ML estimates for known or invented materials:

We ran ML-HSE06 on Ba₉La₂O₁₂(110) surface (C2/m) (from the bulk band edges) and found that its IP is 3.86 eV.